Machine-learning estimates, not calculations

According to ML-HSE06, the Hf_Al-Mn_i complex in α-Al2O3 has a Fermi-level-dependent binding energy at the valence band's top of -1.6 eV.

According to surrogate HSE06, a N vacancy next to an extra, interstitial Li atom in β-Si3N4 has a reaction energy gain for v_N(+1) + Li_i(+1) → v_N–Li_i(+2) of -0.18 eV.

At the ML-predicted HSE06 level, a nearest-neighbor pair of a chromium interstitial and sulfur substituting for carbon in diamond (C) shows a stabilization energy of the pair in S_C(0) + Cr_i(-1) → S_C–Cr_i(-1) of 3.34 eV.

According to estimated HSE06, a hydrogen atom at an interstitial site beside a Re_La substitution in hexagonal La2O3 has a binding energy with pair and constituents neutral of 3 eV.

According to ML-predicted HSE06, the nearest-neighbour pair of B on the Zr sublattice and Sb substituting for Zr in Hf0.5Zr0.5O2 in hafnia's polar orthorhombic form, with Hf and Zr in alternate (001) planes has a binding energy (positive if they attract) (B_Zr(+1) + Sb_Zr(+1) → B_Zr–Sb_Zr(+2)) of 0.3 eV.

At the ML-predicted HSE06 level, Sc occupying one Ga site with the O interstitial as its nearest neighbour in crystalline InGaZnO4, with Ga and Zn ordered in rows shows a binding energy of the +2 complex of 0.56 eV.

At the surrogate HSE06 level, N at an interstitial site next to an extra Fe atom between lattice sites in silicon shows a charge-neutral pair binding energy of 1.46 eV.

According to ML-HSE06, molybdenum at a gallium site paired with a missing arsenic atom in zinc-blende GaAs has a binding energy (positive if they attract) (Fermi level at the conduction band's bottom) of 1.24 eV.